Estimated by a model fitted to DFT

Ge, diffusion of interstitial ruthenium, q=+1 by ML-DFT (r2SCAN) => migration barrier 0.64 eV
GaAs (F-43m), S migration by the vacancy mechanism, zinc-blende, on As's site, paired with a vacancy of As, charge 0 by estimated DFT (r2SCAN) => migration barrier 2.55 eV
zircon-type ZrSiO4, diffusion of interstitial tin, q=0 by ML-predicted DFT (r2SCAN) => migration barrier 0.38 eV
Y2O3 (Ia-3), S migration by the interstitial mechanism, bixbyite, charge +2 by ML-predicted DFT (r2SCAN) => migration barrier 1.77 eV
AlAs, diffusion of interstitial germanium, q=+2 by surrogate DFT (r2SCAN) => migration barrier 1.43 eV
tetragonal ZrO2, diffusion of interstitial nickel, q=0 by estimated hybrid DFT (HSE06) => migration barrier 1.32 eV
InP, diffusion of interstitial manganese, q=+1 by ML-DFT (r2SCAN) => migration barrier 0.66 eV
rutile GeO2, diffusion of interstitial tellurium, q=-2 by estimated DFT (r2SCAN) => migration barrier 1.23 eV
3C-SiC, vacancy-assisted diffusion of substitutional hydrogen on silicon sites, q=-2 by ML-predicted DFT (r2SCAN) => migration barrier 4.47 eV
CdTe, vacancy-assisted diffusion of substitutional selenium on tellurium sites, q=-2 by ML-DFT (r2SCAN) => migration barrier 1.85 eV
rutile SnO2, vacancy-assisted diffusion of substitutional bromine on oxygen sites, q=+1 by surrogate DFT (r2SCAN) => migration barrier 2.87 eV
orthorhombic Si2N2O, diffusion of interstitial chromium, q=0 by surrogate DFT (r2SCAN) => migration barrier 0.54 eV